Output of a DFT surrogate (not simulated directly).

| crystal | theory | remark | dens. [g cm⁻³] |
|---|---|---|---|
| amorphous Hf95Ta3Si2 oxide | ML-r²SCAN+rVV10 | a learned potential made the glass | 9.35 |
| amorphous 52.7Ga2O3-47.3SiO2 (mol%) | ML-r²SCAN+rVV10 | a learned potential made the glass | 4.08 |
| amorphous 55.8HfO2-29.5SiO2-5.3K2O-9.5ZrO2 (mol%) | ML-r²SCAN+rVV10 | a learned potential made the glass | 6.36 |
| amorphous 31.6La2O3-35.5HfO2-32.9SiO2 (mol%) | ML-r²SCAN+rVV10 | a learned potential made the glass | 6.24 |
| amorphous Si0.84B0.16O0.202N1.145 | ML-r²SCAN+rVV10 | a learned potential made the glass | 2.88 |
| amorphous 50.8Ta2O5-41.3ZrO2-7.9B2O3 (mol%) | ML-r²SCAN+rVV10 | a learned potential made the glass | 6.72 |
| amorphous Sn68Mg17In11Ni4 oxide | ML-r²SCAN+rVV10 | a learned potential made the glass | 6.20 |
| amorphous Sb35As14Te51 | ML-r²SCAN+rVV10 | a learned potential made the glass | 5.78 |
| amorphous 52.3SiO2-21.6In2O3-9.2Ga2O3-17ZnO (mol%) | ML-r²SCAN+rVV10 | a learned potential made the glass | 4.56 |
| amorphous Si0.67Al0.33O0.842N0.662 | ML-r²SCAN+rVV10 | a learned potential made the glass | 2.86 |
| amorphous Si0.6Mg0.22Ta0.09Al0.09O1.295N0.324 | ML-r²SCAN+rVV10 | a learned potential made the glass | 3.37 |
| amorphous 66.7In2O3-23.8Ga2O3-9.5HfO2 (mol%) | ML-r²SCAN+rVV10 | a learned potential made the glass | 6.69 |
| amorphous B81Ca14P5 oxide | ML-r²SCAN+rVV10 | a learned potential made the glass | 2.25 |
| amorphous Ti55Nb35Si10 oxide | ML-r²SCAN+rVV10 | a learned potential made the glass | 3.97 |
| amorphous Ga36Zn33In31 oxide | ML-r²SCAN+rVV10 | a learned potential made the glass | 5.90 |
| amorphous Ge4Te55Se41 | ML-r²SCAN+rVV10 | a learned potential made the glass | 5.19 |
| amorphous 41.8Bi2O3-48.2ZrO2-9.9TiO2 (mol%) | ML-r²SCAN+rVV10 | a learned potential made the glass | 7.28 |
| amorphous Mg0.74Si0.26O0.84N0.28 | ML-r²SCAN+rVV10 | a learned potential made the glass | 2.90 |
| amorphous Si0.66Y0.2Ta0.14O1.155N0.543 | ML-r²SCAN+rVV10 | a learned potential made the glass | 4.22 |
| amorphous 61.3Al2O3-24.2BaO-14.5ZrO2 (mol%) | ML-r²SCAN+rVV10 | a learned potential made the glass | 3.76 |
| amorphous 79.3SiO2-7.8In2O3-8.9SnO2-3.9Ga2O3 (mol%) | ML-r²SCAN+rVV10 | a learned potential made the glass | 3.23 |
| amorphous 42SnO2-30HfO2-28TiO2 (mol%) | ML-r²SCAN+rVV10 | a learned potential made the glass | 6.82 |
| amorphous Mo73Al27 oxynitride with 10% N | ML-r²SCAN+rVV10 | a learned potential made the glass | 4.63 |
| amorphous 62.5SiO2-25In2O3-12.5MgO (mol%) | ML-r²SCAN+rVV10 | a learned potential made the glass | 4.22 |